## YRuO4 in P2/c, #13
ML-r²SCAN results
static εr: 24.5

## Zr6TaAlRu3O22 in P1
ML-r²SCAN results
static εr: 26.6